Properties predicted by machine learning for possibly hypothetical materials (not calculations).

ML-r2SCAN+rVV10 run on amorphous Ga–Sb–Te (5 at.% Ga, 33 at.% Sb and 62 at.% Te) (remark: a learned potential made the glass) finished: formation energy = -0.02 eV atom⁻¹
ML-r2SCAN+rVV10 with HSE06 band edges run on Au(111) on Ca-ended CaSnO3(010) (orthorhombic perovskite structure) finished: n-type Schottky barrier = 1.62 eV
ML-r2SCAN+rVV10 run on orthorhombic BaCeO3(010) covered by fcc Pd(111) (remark: this method failed a lab check) finished: work of separation W_sep = 1.30 J/m²
ML-r²SCAN run on cubic C15 O32 Pb1 (space group Im-3m) finished: ΔH_f = -1.22 eV atom⁻¹
ML-r²SCAN run on Sc2CuFe3 (space group P63/mmc), neutral Fe vacancy, Fe-rich finished: E_f = 1.86 eV
ML-r2SCAN+rVV10 run on N2Se3(010) (P21/c) covered by trigonal SrMg2Sb2(0001) (remark: this method failed a lab check) finished: work of separation W_sep = 0.42 J/m²
ML-r2SCAN+rVV10 run on amorphous Y84Al16 oxynitride with 48% N (remark: a learned potential made the glass) finished: formation energy = -2.65 eV atom⁻¹
ML-r²SCAN run on orthorhombic Ga5 Ge2 (space group Cmc21), neutral Ga-site vacancy (V(Ga)), Ga-rich finished: E_f = 0.66 eV
ML-r2SCAN with HSE06 band edges run on Hf5Si3 on ZnSe(001) (remark: this method failed a lab check) finished: n-type Schottky barrier = 0.90 eV
ML-r2SCAN+rVV10 with HSE06 band edges run on orthorhombic InS(010) contacted by cubic ScSe(100) (remark: this method failed a lab check) finished: n-type Schottky barrier = 0.64 eV
ML-r2SCAN with hybrid band edges run on a-Zr0.6Mg0.4O1.6/Si interface (remark: a learned potential made the glass; this method failed a lab check) finished: electron barrier from Si into Zr0.6Mg0.4O1.6 = 1.47 eV
ML-r²SCAN run on cubic Os1 Sn7 (space group Fm-3m) finished: predicted band-gap energy = 0.00 eV
ML-r2SCAN+rVV10 run on 1L-BiOCl/Ir(110) finished: unrelaxed work of adhesion = 0.78 J/m²
ML-HSE06 run on LaTa3O6 (space group C2/m) finished: predicted band-gap energy = 1.24 eV
ML-r²SCAN run on Si(110)–ZrGa2 interface finished: interfacial energy = 0.82 J/m²
ML-r²SCAN run on tetragonal Ba2 Ga7 Ir1 (space group P-4m2) finished: plasma frequency = 4.01 eV